Neural-network predictions for real and hypothetical materials (not simulated directly)

Ag2MoO4 (Cmcm), Mo vacancy | ML-r2SCAN with HSE06 band edges (remark: further charges may be stable) | transition level above valence band (+1/0) 0.67 eV
RuAl/β-Ga$_2$O$_3$($\bar{2}$01) stack | ML-r2SCAN meta-GGA | interface energy -0.54 J/m²
BiScO3/PbZr0.25Ti0.75O3 on SrTiO3(001) | an ML model of a dielectric-dependent hybrid+SOC (remark: this method failed a lab check) | hole barrier from the first layer into the second -0.09 eV
cubic SrYGa$_4$ (110) (F$\bar{4}$3m) | ML-r2SCAN meta-GGA | work function 3.66 eV
cubic Ba$_2$CuTaO$_6$ (Fm$\bar{3}$m) | ML-r2SCAN and HSE06 | electronic permittivity 7.09
In0.4375Al0.5625As0.4375P0.5625/Zn0.8125Mg0.1875Se on GaAs(110) | ML-HSE06+SOC (remark: this method failed a lab check) | hole barrier from the first layer into the second 0.67 eV
tetragonal Ni$_{12}$RhGe$_3$ (P4/mmm), point defect Vac$_\text{Rh}^{×}$, Rh-rich | ML-r2SCAN meta-GGA | formation energy 1.08 eV
Li8Mn2Pa2O11 (P1) | ML-r2SCAN+U | bulk modulus 90 GPa
monoclinic Co$_3$(N$_2$H$_4$)$_2$(N$_3$)$_6$ (P2$_1$/c) | ML-HSE06 hybrid DFT | estimated band gap 3.52 eV
P21/m ZrSe3(001) on I4/mmm Sr3Ti2O7(001) | ML-r2SCAN+rVV10 (remark: this method failed a lab check) | work of separation 0.41 J/m²
Si$_3$Pt on HfO$_2$ | ML-r2SCAN meta-GGA (remark: a learned potential made the glass; this method failed a lab check) | effective work function 3.74 eV
NbRh/ZnO(0001) stack | ML-r2SCAN meta-GGA | interface energy -1.21 J/m²
F$\bar{4}$3m ScAuSn(110)/R3m Sb$_2$TeSe$_2$(0001) heterojunction | ML-r2SCAN+rVV10 with HSE06 band edges | valence offset (film less substrate) 0.80 eV
NiV2O6 (C2/m), (201) surface | ML-r2SCAN+U | ionization potential 8.44 eV
Mn4Rh4Ni4PdSi3 (P-43m) | ML-r2SCAN meta-GGA | formation energy -0.53 eV/atom
trigonal Al$_{13}$SbP$_{10}$S$_3$ (01$\bar{1}$2) (P3) | ML-r2SCAN+rVV10 | surface energy 0.98 J/m2